## a-Ni₄₅Si₂₅H₃₀ (2.341 g/cm3)
ML-r2SCAN+rVV10 results
remark: a learned potential made the glass
formation energy E_f: -0.1 eV per atom